Machine-learning estimates for materials that may not exist (not calculations).

EuNiN (space group P42/mmc)
functional: ML-DFT-HSE06
estimated electronic band gap: 0.00 eV